{"compound": "(210)-oriented LuSc2WRu4 surface", "space_group": "P4/mmm", "method": "ML-r2SCAN", "surface energy γ [J m⁻²]": 2.48}
{"compound": "CsCu4Sn2", "space_group": "R-3m", "system": "(10-17) surface", "method": "ML-r²SCAN+rVV10", "surface energy γ [J m⁻²]": 0.71}
{"compound": "(010)-oriented Zr6Te2C3Cl4 surface", "space_group": "Imma", "method": "ML-r²SCAN+D4", "surface energy γ [J m⁻²]": 0.12}
{"compound": "(01-12)-oriented Sr2H3F surface", "space_group": "P-3m1", "method": "ML-r²SCAN+rVV10", "surface energy γ [J m⁻²]": 0.58}